Task: estimate the ML-r²SCAN result for PdPt31S32 (space group Immm).
Answer: m_h 1.17 m_0